Surrogate-model predictions

{"compound": "cubic Sc2O3", "space_group": "Ia-3", "system": "Se on O's site next to interstitial N", "method": "ML-estimated HSE06", "association energy for Se_O(0) + N_i(-1) → Se_O–N_i(-1) [eV]": 0.25}
{"compound": "bixbyite In2O3", "system": "K-on-In substitution in the first coordination shell of the Mg-on-In substitution", "method": "ML-predicted HSE06", "charge-neutral pair binding energy [eV]": 1.38}
{"compound": "α-Al2O3", "system": "Ti substituting for Al and S at a site normally held by O on neighbouring sites", "method": "ML-estimated HSE06", "neutral binding energy [eV]": 0.26}
{"compound": "wurtzite AlN", "system": "substitutional Sn on the Al sublattice beside a Ge atom occupying an Al site", "method": "ML-predicted HSE06", "binding energy associated with Ge_Al(+1) + Sn_Al(+1) → Ge_Al–Sn_Al(+2) [eV]": -0.55}
{"compound": "monoclinic HfO2", "system": "Mn on the Hf site paired with Sr in place of one Hf atom", "method": "ML-HSE06", "energy lowering upon pairing, Mn_Hf(0) + Sr_Hf(-1) → Mn_Hf–Sr_Hf(-1) [eV]": 1.1}
{"compound": "h-BN", "system": "S_N substitutional defect directly beside Y at a site normally held by B", "method": "ML-estimated HSE06", "binding energy (positive if they attract) (S_N(+1) + Y_B(+1) → S_N–Y_B(+2)) [eV]": -0.02}
{"compound": "B4 ZnO", "system": "C on O's site next to Fe on Zn's site", "method": "ML-predicted HSE06", "fixed-charge binding energy for C_O(-1) + Fe_Zn(0) → C_O–Fe_Zn(-1) [eV]": 0.76}
{"compound": "zinc-blende SiGe", "system": "single O interstitial directly beside Ag occupying one Ge site, an ordered alloy", "method": "ML-HSE06", "binding energy associated with Ag_Ge(0) + O_i(0) → Ag_Ge–O_i(0) [eV]": 0.53}
{"compound": "β-Ga2O3", "system": "substitutional Sc on the Ga sublattice beside S substituting for O", "method": "surrogate HSE06", "binding energy in the neutral charge state [eV]": -0.31}
{"compound": "silicon", "system": "Cr interstitial beside a Si vacancy", "method": "surrogate HSE06", "binding energy (positive if they attract) (v_Si(-2) + Cr_i(+1) → v_Si–Cr_i(-1)) [eV]": 2.68}
{"compound": "zinc-blende GaSb", "space_group": "F-43m", "system": "one W atom in place of a host Ga atom and Ta on the Ga sublattice side by side", "method": "ML-HSE06", "binding energy (Fermi level at the valence band's top) [eV]": 0.08}
{"compound": "zinc-blende InP", "space_group": "F-43m", "system": "nearest-neighbour configuration of a single Mg atom replacing In and Ni at an interstitial site", "method": "ML-estimated HSE06", "binding energy for Mg_In(-1) + Ni_i(+1) → Mg_In–Ni_i(0) [eV]": 0.56}
{"compound": "hexagonal GaN", "system": "Ga_i-Li_i complex", "method": "estimated HSE06", "energy lowering upon pairing, Ga_i(+3) + Li_i(+1) → Ga_i–Li_i(+4) [eV]": -1.02}
{"compound": "monoclinic ZrO2", "space_group": "P21/c", "system": "W substituting for Zr with interstitial Mn as its nearest neighbour", "method": "ML-estimated HSE06", "binding energy (attraction positive) for W_Zr(+2) + Mn_i(+3) → W_Zr–Mn_i(+5) [eV]": -0.8}
{"compound": "HfZrO4", "space_group": "Pc", "system": "interstitial Cr next to interstitial H, an ordered alloy", "method": "ML-predicted HSE06", "stabilization energy of the pair in Cr_i(0) + H_i(+1) → Cr_i–H_i(+1) [eV]": 0.32}
{"compound": "zircon-type HfSiO4", "system": "In on Hf's site next to K on Si's site", "method": "ML-estimated HSE06", "energy released by the reaction In_Hf(-1) + K_Si(-1) → In_Hf–K_Si(-2) [eV]": 0.31}
{"compound": "α-quartz GeO2", "space_group": "P3121", "system": "complex of gallium at a germanium site and a Cl_i interstitial", "method": "estimated HSE06", "energy gain upon Ga_Ge(0) + Cl_i(+1) → Ga_Ge–Cl_i(+1) [eV]": 0.86}
{"compound": "2H-WSe2", "system": "C on W's site next to Nb on W's site", "method": "ML-predicted HSE06", "binding energy (attraction positive) for C_W(-2) + Nb_W(-1) → C_W–Nb_W(-3) [eV]": -0.7}
{"compound": "cubic BAs", "space_group": "F-43m", "system": "nearest-neighbour configuration of a single Mg atom replacing B and Li on the B sublattice", "method": "ML-HSE06", "binding energy (positive if they attract) (Li_B(-1) + Mg_B(-1) → Li_B–Mg_B(-2)) [eV]": -0.14}
{"compound": "alpha-Ge", "system": "substitutional Ga on the Ge sublattice next to an extra, interstitial Cu atom", "method": "ML-HSE06", "binding energy (positive if they attract) (between neutral defects) [eV]": 1.16}
{"compound": "diamond", "system": "V_C defect and Ga substituting for C side by side", "method": "ML-predicted HSE06", "binding energy of the -1 complex [eV]": 7.09}
{"compound": "alpha-quartz SiO2", "space_group": "P3221", "system": "B on the Si sublattice as a nearest neighbour of the Lu-on-Si substitution", "method": "estimated HSE06", "binding energy of the neutral pair [eV]": 1.71}
{"compound": "ZB GaAs", "system": "complex of substitutional Mn on the Ga sublattice and substitutional Si on the Ga sublattice", "method": "ML-predicted HSE06", "binding energy (positive if they attract) (Mn_Ga(-1) + Si_Ga(+1) → Mn_Ga–Si_Ga(0)) [eV]": 0.34}
{"compound": "4H-SiC", "space_group": "P63mc", "system": "single Ti atom replacing Si in the first coordination shell of Cr at an interstitial site", "method": "ML-estimated HSE06", "stabilization energy of the pair in Ti_Si(0) + Cr_i(+1) → Ti_Si–Cr_i(+1) [eV]": 0.71}
{"compound": "rutile TiO2", "space_group": "P42/mnm", "system": "Te on O's site next to Y on Ti's site", "method": "surrogate HSE06", "binding energy (positive if they attract) (between neutral defects) [eV]": 0.99}
{"compound": "2H-MoS2", "space_group": "P63/mmc", "system": "Sr_Mo-Na_i pair", "method": "ML-predicted HSE06", "neutral complex dissociation energy [eV]": 1.71}
{"compound": "hexagonal La2O3", "system": "1NN complex of Ba at a site normally held by La with the C interstitial", "method": "surrogate HSE06", "reaction energy gain for Ba_La(-1) + C_i(+2) → Ba_La–C_i(+1) [eV]": 0.63}
{"compound": "fluorite CaF2", "system": "vacancy left by a missing F atom and substitutional Al on the Ca site side by side", "method": "estimated HSE06", "energy lowering upon pairing, Al_Ca(+1) + v_F(0) → Al_Ca–v_F(+1) [eV]": 0.47}
{"compound": "periclase (MgO)", "system": "Li on the Mg sublattice directly beside the Ba-on-Mg substitution", "method": "estimated HSE06", "binding energy, neutral complex from neutral partners [eV]": 1.19}
{"compound": "rutile SnO2", "system": "Hf_Sn-Si_Sn complex", "method": "ML-HSE06", "complex binding energy with E_F at the conduction band's bottom [eV]": 0.16}
{"compound": "bixbyite Y2O3", "system": "N on O's site next to interstitial C", "method": "ML-estimated HSE06", "fixed-charge binding energy (q = +5) [eV]": 0.07}
{"compound": "sphalerite-type CdTe", "system": "Cl on Te's site next to Si on Cd's site", "method": "estimated HSE06", "charge-neutral pair binding energy [eV]": 0.66}